compound  space group  theory  average electron effective mass [m_e]
K3Cr2MoO8  P31m  ML-r2SCAN+U  7
Ag3FeCl5  I422  ML-r2SCAN+U+rVV10  5
PtBr2Cl2  Cmmm  ML-r2SCAN+rVV10  0.6
Ba6Sc2Lu4O15  P2/c  ML-r2SCAN  0.9
RbNbAl2TeMoO11  P312  ML-r2SCAN  4
Sr3GaN3  P63/m  ML-r2SCAN+rVV10  0.24
TlBi(CO3)2  I4/m  ML-r2SCAN  1.1
Sc3SiSnN3  Pm  ML-r2SCAN+rVV10  0.5